Surrogate-model predictions

ML-HSE06 gives Al on Zr's site next to W on Hf's site in HfZrO4 (Pc) (an ordered alloy) a reaction energy gain for Al_Zr(-1) + W_Hf(+1) → Al_Zr–W_Hf(0) of 0.39 eV. ML-estimated HSE06 gives the Si_In-V_O complex in InGaZnO4 (P2/m) (an ordered alloy) a binding energy evaluated at the valence band's top of 0.07 eV.